Properties predicted by machine learning:

an ML model of the study of adsorption in HSE06+D4 (starting from r2SCAN's structures) run on YHf3C4 (space group Pm-3m), (110) surface finished: adsorption energy of fluorine from HSE06 with the D4 dispersion correction = -1.96 eV